README: all listed values are machine-learned estimates of what the stated method would give and should not be cited as calculations or measurements. Some random noise has been added.

The ML-predicted HSE06 prediction for the pair binding strength (energy by which the neutral pair lies below its separate neutral constituents) of a defect pair in α-Al2O3 with Co on the Al sublattice next to the N_O substitutional defect is 0.8 eV.
ML-predicted r2SCAN+rVV10 | the Ag(111)-on-YF3(111) (β-YF3 structure) interface carrying 0.38 ML of H (remark: this method failed a lab check: a work of adhesion's change between two substrates) | film-substrate work of separation (including relaxation, with the impurity remaining on the surface where it is more stable) | 0.35 J/m2
According to ML-predicted r2SCAN+rVV10, the relaxed adhesion energy (work per area to split the interface, minimized over which surface keeps the impurity) for TiAl(101) on Hf-ended orthorhombic perovskite-type SrHfO3(101) with 2.3 Cl atoms per square nanometre trapped beneath the film (remark: this method failed a lab check: a work of adhesion's change between two substrates) equals 0.65 J/m².
For the binding energy (neutral pair relative to its separate neutral parts, positive if bound) of an interstitial Cl atom and Pd at an interstitial site on neighbouring sites in 4H-SiC, ML-predicted HSE06 yields 2.8 eV.
The ML-predicted r2SCAN data give the interface segregation energy (lowest-energy interface site minus semiconductor bulk site) for the PtSn/Si(111) interface with a substitutional Sn atom (remark: an idealized interface) as -0.3 eV.
Q: What is the ML-predicted HSE06 neutral binding energy (referenced to the two isolated neutral defects, positive if pairing is favoured) for interstitial Li paired with Zr substituting for Si at nearest-neighbour distance in silicon? A: 1.2 eV.
Using ML-predicted HSE06, we find that the neutral-interstitial binding energy for a monovacancy with four Zn substituted in its first shell in silicon with an interstitial Hf atom attached is 2.4 eV.
With the ML-predicted r2SCAN functional, the segregation energy per atom (most stable interface position minus a position inside the semiconductor) for P at a site normally held by Ge at the buried interface of Ru2Si-covered Ge(110) (remark: an idealized interface) works out to about -1.3 eV.
For a system consisting of one Sc atom in place of a host Ga atom immediately neighbouring Si at a site normally held by Ga in zinc-blende GaSb, the ML-predicted HSE06 binding energy (neutral pair relative to its separate neutral parts, positive if bound) is 0.64 eV.
ML-predicted HSE06 predicts the trap binding energy (last interstitial only, all species neutral, positive if trapped) for Si containing an extra Li atom between lattice sites attached to a dopant-vacancy complex of composition Se4V to be 1.14 eV.
Method: ML-predicted HSE06; property: incremental interstitial binding energy; structure: the Mo_i defect added to the vacancy-dopant cluster Be2V in germanium (remark: all defects neutral); value: about 2.55 eV.
We report the ML-predicted HSE06 pair binding energy for the 1NN complex of an empty Si lattice site with Ta occupying one Ge site in SiGe (F-43m) (remark: all defects neutral) as 2.9 eV.
The complex binding energy (sum of the two neutral formation energies minus that of the neutral pair) for H at a site normally held by Ge adjacent to one In atom in place of a host Ge atom in Ge (Fd-3m), according to ML-predicted HSE06, is 1.17 eV.
When H on a host lattice site in the first coordination shell of interstitial vanadium in silicon (remark: all defects neutral) is treated with ML-predicted HSE06, the defect-defect binding energy is 2.7 eV.
For the bulk-to-interface transfer energy (dopant energy at the best interface site minus that in the semiconductor) of a single Pt interstitial in the interfacial region of Hf5Ge3/Si(110) (remark: an idealized interface), ML-predicted r2SCAN yields -3.3 eV.
Property: work of separation (relaxed, with the impurity staying on whichever surface gives the lower energy); system: the Mg(0001)/Mo2C(111) (ζ-Fe2N structure) stack with H at 9.2 atoms per nm² between the layers (remark: this method has passed no lab check, and failed one on pairs that react); ML-predicted r2SCAN+rVV10 value: 2.38 J/m².
Within the ML-predicted r2SCAN approximation, the relaxed work of separation (cost per unit area of detaching the film, with the impurity on the more favourable face) for an interface holding an amount of N equivalent to 0.81 ML between La(111) and rock salt-type TiN(001) (remark: not checked against measurements) takes the value about 0.4 J/m2.
Method: ML-predicted r2SCAN+rVV10; property: impurity-modified work of separation; structure: Pd(111) bonded to polar orthorhombic hafnia-type HfO2(210) with 1.4e15 atoms/cm² of S in between (remark: this method failed a lab check: a work of adhesion's change between two substrates); value: 0.5 J/m².
